LaCdMnSnO₆ (Pc); ML-r²SCAN+U; G: 65 GPa
BTlGe₂Se₄ (R-3); ML-r²SCAN+rVV10; G: 10.5 GPa
CaLu₃N₂O₁₀ (C2/c); ML-r²SCAN+D4; G: 47.4 GPa
Ca2Rh3In (P63/mmc); ML-DFT-r2SCAN; G: 40.1 GPa
Zr-Zn-Ga compound Zr₄ZnGa (I422); ML-DFT-r2SCAN; G: 47.0 GPa
Ac-Au-Zn compound AcAu₃Zn₂ (Cmcm); ML-DFT-r2SCAN; G: 22.9 GPa
BaAgZnO₃ (barium silver zinc oxide) (C2/m); ML-DFT-PBEsol; G: 32.6 GPa
PbAs4Te3 (P63/mmc); ML-DFT-r2SCAN; G: 16.1 GPa
BaSr₂Zn₃Ga₆Ge₂ (P6₃/mmc); ML-DFT-r2SCAN; G: 36.0 GPa
Sr9Cd8AsP13 (C2); ML-DFT-r2SCAN; G: 32.5 GPa
LaLu(CN2)3 (R3c); ML-DFT-r2SCAN; G: 17.8 GPa
Ti2GeTe (P63/mmc); ML-r²SCAN+rVV10; G: 64 GPa